Learned estimates of DFT results for materials that may not exist

Calculations on the Ge–MgSSe (Se content 18.75%) heterointerface grown on GaP(001) with ML-HSE06 + SOC yield an estimated bandgap of MgS₀.₈₁₂₅Se₀.₁₈₇₅ of 3.60 eV.